Estimates for ideal, clean interfaces

formula  theory  remark  work of separation [J/m²]
Be(0001)/YVO4(110) interface  surrogate r2SCAN+rVV10  this method failed a lab check: a work of adhesion's change between two substrates  0.96
Fm-3m SrS(100) on P-4m2 CdZnTe2(001) [zincblende (100)]  surrogate r2SCAN+rVV10  -  0.67